Crystal & Symmetry & System & Theory & Adsorption energy of H by BEEF-vdW [eV] \\
\hline
Ba$_{6}$PtAg & P$\bar{3}$1c & (10$\bar{1}$3) surface & ML-BEEF-vdW, on RPBE's structures & -0.51 \\